These calculated values have been blurred a little, so none is exact.

The approximate r2SCAN result for the diffusion activation energy of diffusion of the Zr_Au-V_Au complex in fcc gold (No. 225) is about 1.13 eV.
Modelling a Mo Σ3(111) grain boundary with a vacancy at the loose site with approximate r2SCAN, one finds that the segregation energy per defect is -3.4 eV.
Q: What is the approximate HSE06 with spin–orbit coupling E_seg relative to the bulk for the amorphous Ti0.33(Si,Ge)0.67 contact to Si0.5Ge0.5 with Ge replaced by As at film site 5 (neighbouring atoms 3 Ti, 2 Ge and 1 Si, sample 4)? A: -1.29 eV.
[approximate r2SCAN] The ΔE_seg (bulk Si → interface) for lead occupying germanium or silicon sites at the interface of silicon grown on (001)-oriented Si0.75Ge0.25 (1.66×10¹⁴ atoms/cm²) (remark: the alloy is an ordered stand-in) is -0.05 eV.
When the largely disordered Pb3Mg–a-Al2O3 interface, with 2 O/nm² at the interface (remark: a learned potential made the glass) is treated with approximate r2SCAN, the rigid work of separation is 2.57 J/m².
Note on Ga on In's site next to Sn on In's site in bixbyite In2O3 (Ia-3): pair binding energy for neutral defects (energy released on pairing) with approximate HSE06 is 0.3 eV.
Density functional theory with approximate HSE06 puts the partitioning energy (bulk Si0.5Ge0.5 minus bulk Si) for selenium occupying Ge or Si lattice sites at the interface of Si0.5Ge0.5 on (001)-oriented silicon (1.69×10¹⁴ atoms/cm²) (remark: the alloy is an ordered stand-in) at 0.03 eV.
If you need the [0 1 0] migration barrier for Ca migration by the interstitial mechanism in YF3 (Pnma, orthorhombic, charge +2), approximate r2SCAN gives about 0.97 eV.
As for the Ga–La complex (Ga_Al–La_Al) in corundum (aluminum(III) oxide), the pair binding energy for neutral defects (energy released on pairing) with approximate HSE06 comes out at 0.02 eV.
With the approximate HSE06 functional, the pair binding energy for (Al_Si–Ti_Hf)[2+] formed from Al_Si[+] + Ti_Hf[+] (energy released on pairing) for the Al–Ti complex (Al_Si–Ti_Hf) in HfSiO4 (hafnium(IV) silicate) (No. 141) works out to about -0.01 eV.
Evaluating the segregation energy per defect for a Σ27(115) grain boundary in Co with O at interstitial site 1 with approximate LDA (VASP, mesh ang: 32) gives -0.30 eV.
If you need the pair binding energy for neutral defects (energy released on pairing) for In on Ge's site next to N on Ge's site in diamond-cubic Ge (Fd-3m), approximate HSE06 gives about 1.8 eV.
The table lists the approximate r2SCAN 3D migration energy E_m (upper bound) for diffusion of the F_O-V_O complex in tetragonal zirconium(IV) oxide (No. 137, triply positive) (remark: The guest and the vacancy have formal charges of one sign, so they may repel, and be kept together only by the definition) as about 1.0 eV.
